ML-HSE06 + SOC gives AlAs0.875Sb0.125/In0.5Ga0.5As0.0625P0.9375 on Si0.75Ge0.25(001) (remark: this method failed a lab check) an electron barrier from the first layer into the second of 0.20 eV.
ML-HSE06 + SOC gives the Si0.3125Ge0.6875/Si0.5Ge0.5 heterojunction grown on GaAs(001) (remark: this method failed a lab check) an electron barrier from the first layer into the second of -0.18 eV.
ML-HSE06 + SOC predicts that the In0.9375Ga0.0625As/In0.625Al0.375As heterojunction grown on InAs(001) (remark: this method failed a lab check) has an electron barrier from the first layer into the second of 0.48 eV.
ML-HSE06 + SOC gives the Zn0.25Cd0.75S/Si0.03125Ge0.84375Sn0.125 heterojunction grown on Zn0.25Cd0.75S(001) (remark: this method failed a lab check) an electron barrier from the first layer into the second of 0.15 eV.
ML-HSE06 + SOC gives the Al0.9375Ga0.0625P/Zn0.1875Cd0.8125Se heterojunction grown on In0.375Ga0.625As(001) (remark: this method failed a lab check) an electron barrier from the first layer into the second of -0.35 eV.
ML-HSE06 + SOC gives the Si/Ge0.90625Sn0.09375 heterojunction grown on Si0.9375Ge0.0625(001) (remark: this method failed a lab check) an electron barrier from the first layer into the second of 0.34 eV.
ML-HSE06 + SOC predicts that the Al0.75Ga0.25As0.9375P0.0625/Al0.9375Ga0.0625As heterojunction grown on InP(001) (remark: this method failed a lab check) has an electron barrier from the first layer into the second of -0.03 eV.
ML-HSE06 + SOC gives the In0.625Ga0.375As0.9375Sb0.0625/InAs0.5625P0.4375 heterojunction grown on GaSb(110) (remark: this method failed a lab check) an electron barrier from the first layer into the second of 0.20 eV.
ML-HSE06 + SOC gives the Si0.5625Ge0.4375/Al0.9375Ga0.0625As heterojunction grown on Ge(110) (remark: this method failed a lab check) an electron barrier from the first layer into the second of 0.22 eV.
ML-HSE06 + SOC predicts that In0.125Al0.5625Ga0.3125N/Al0.75Ga0.25N on GaN(10−10) (remark: this method failed a lab check) has an electron barrier from the first layer into the second of 0.57 eV.
ML-HSE06 + SOC predicts that the Al0.6875Ga0.3125As0.1875Sb0.8125/GaSb heterojunction grown on GaSb(110) (remark: this method failed a lab check) has an electron barrier from the first layer into the second of -0.37 eV.
ML-HSE06 + SOC predicts that the GaAs0.4375Sb0.5625/GaAs0.75Sb0.25 heterojunction grown on GaSb(001) (remark: this method failed a lab check) has an electron barrier from the first layer into the second of -0.20 eV.
ML-HSE06 + SOC predicts that the GaAs/In0.3125Ga0.6875As0.75P0.25 heterojunction grown on Si(001) (remark: this method failed a lab check) has an electron barrier from the first layer into the second of -0.15 eV.
ML-HSE06 + SOC gives the In0.9375Ga0.0625As0.875Sb0.125/In0.5Ga0.5Sb heterojunction grown on GaSb(001) (remark: this method failed a lab check) an electron barrier from the first layer into the second of 0.79 eV.
ML-HSE06 + SOC predicts that Al0.0625Ga0.9375As0.4375Sb0.5625/In0.125Al0.875P on GaAs(001) (remark: this method failed a lab check) has an electron barrier from the first layer into the second of -0.42 eV.
ML-HSE06 + SOC predicts that In0.5Ga0.5As/MgSe0.75Te0.25 on ZnTe(110) (remark: this method failed a lab check) has an electron barrier from the first layer into the second of 1.36 eV.
ML-HSE06 + SOC predicts that the AlAs0.125P0.875/Al0.5625Ga0.4375As heterojunction grown on GaAs(001) (remark: this method failed a lab check) has an electron barrier from the first layer into the second of 0.64 eV.
ML-HSE06 + SOC gives the GaAs0.5625P0.4375/Si heterojunction grown on Al0.25Ga0.75P(110) (remark: this method failed a lab check) an electron barrier from the first layer into the second of -0.47 eV.
ML-HSE06 + SOC predicts that the InAs0.3125P0.6875/In0.9375Al0.0625P heterojunction grown on InP(110) (remark: this method failed a lab check) has an electron barrier from the first layer into the second of 0.17 eV.
ML-HSE06 + SOC gives the In0.125Al0.875As/In0.4375Al0.5625As0.9375Sb0.0625 heterojunction grown on In0.3125Al0.6875P(001) (remark: this method failed a lab check) an electron barrier from the first layer into the second of -0.01 eV.
ML-HSE06 + SOC gives the In0.125Ga0.875As0.6875P0.3125/AlAs0.6875P0.3125 heterojunction grown on In0.125Al0.875P(001) (remark: this method failed a lab check) an electron barrier from the first layer into the second of -0.33 eV.
ML-HSE06 + SOC predicts that the Cd0.5625Mg0.4375S/Hg0.25Cd0.125Mg0.625S heterojunction grown on Al0.375Ga0.625As(001) (remark: this method failed a lab check) has an electron barrier from the first layer into the second of -0.21 eV.
ML-HSE06 + SOC gives the In0.5Ga0.5P/In0.3125Ga0.6875P heterojunction grown on GaP(001) (remark: this method failed a lab check) an electron barrier from the first layer into the second of 0.08 eV.
ML-HSE06 + SOC predicts that the In0.125Ga0.875As0.875P0.125/Al0.5Ga0.5P heterojunction grown on GaP(001) (remark: this method failed a lab check) has an electron barrier from the first layer into the second of -0.12 eV.
ML-HSE06 + SOC gives In0.6875Al0.3125P/In0.625Al0.375As0.75Sb0.25 on Zn0.125Cd0.875Se(001) (remark: this method failed a lab check) an electron barrier from the first layer into the second of -0.28 eV.
ML-HSE06 + SOC gives Si0.75Ge0.25/Si0.875Ge0.0625Sn0.0625 on Si0.96875Sn0.03125(001) (remark: this method failed a lab check) an electron barrier from the first layer into the second of -0.07 eV.
ML-HSE06 + SOC predicts that In0.3125Ga0.6875P/ZnS0.25Te0.75 on Si0.75Ge0.25(001) (remark: this method failed a lab check) has an electron barrier from the first layer into the second of 0.15 eV.
ML-HSE06 + SOC predicts that In0.125Al0.5Ga0.375Sb/In0.5Al0.5Sb on In0.125Al0.875Sb(110) (remark: this method failed a lab check) has an electron barrier from the first layer into the second of 0.07 eV.
ML-HSE06 + SOC gives the MgS0.3125Se0.6875/Hg0.125Zn0.1875Mg0.6875Se heterojunction grown on InAs0.375P0.625(001) (remark: this method failed a lab check) an electron barrier from the first layer into the second of -0.64 eV.
ML-HSE06 + SOC predicts that the Zn0.875Cd0.125Se/Zn0.875Mg0.125Te heterojunction grown on InAs(110) (remark: this method failed a lab check) has an electron barrier from the first layer into the second of 1.22 eV.
ML-HSE06 + SOC gives the In0.8125Ga0.1875As0.875Sb0.125/In0.5625Al0.4375As0.6875Sb0.3125 heterojunction grown on InAs(001) (remark: this method failed a lab check) an electron barrier from the first layer into the second of 0.63 eV.
ML-HSE06 + SOC gives the GaAs0.5625P0.4375/In0.4375Ga0.5625P heterojunction grown on InP(001) (remark: this method failed a lab check) an electron barrier from the first layer into the second of 0.08 eV.